Output of a DFT surrogate (not simulated directly)

ML-r2SCAN meta-GGA run on Rb₂Zn₂ZrSeS₄ [#15] finished: cohesion energy = 3.8 eV atom⁻¹